ML-r2SCAN with HSE06 band edges predicts that Mg on Al's site in InAlN2 in Pmc21 (remark: further charges may be stable) has a transition level above valence band (0/-1) of 0.42 eV.
ML-r2SCAN meta-GGA gives BaMgAg2Al in P21 a formation energy of -0.21 eV per atom.
ML-r2SCAN meta-GGA predicts that SrF3 in P321 (remark: without LO-TO splitting) has a highest zone-center phonon frequency of 442 cm⁻¹.
ML-r2SCAN+rVV10 predicts that ZnBe4Te5 in I-4m2 has a formation energy of -0.45 eV per atom.